Estimates for ideal, clean interfaces

Formula	Method	Remark	Work of separation [J/m²]
CuAu(101) (P4/mmm)/NbN(100) (Fm-3m) stack	surrogate r2SCAN+rVV10	-	1.89
Pt(100) (Fm-3m)/Mo2B(211) (I4/mcm) stack	surrogate r2SCAN+rVV10	-	5.15
Fe(111) (Im-3m)/HoHg(111) (Pm-3m) stack	surrogate r2SCAN+rVV10	-	3.07
YPt3(110) (Pm-3m)/LaSeF(10-10) (P6_3/mmc) stack	surrogate r2SCAN+rVV10	this method failed a lab check: work of separation	1.25
Ta2AlC(0001) (P6_3/mmc)/HoTl(111) (Pm-3m) stack	surrogate r2SCAN+rVV10	-	3.24
I4/mcm Hf2Si(101) on Fd-3m YRh2(100)	surrogate r2SCAN+rVV10	-	4.1
WC(10-10) (P-6m2)/NdS2(010) (P2_1/c) stack	surrogate r2SCAN+rVV10	this method failed a lab check: work of separation	1.48
Im-3m Nb(110) on Pnnm FeSe2(101)	surrogate r2SCAN+rVV10	this method failed a lab check: work of separation	3.06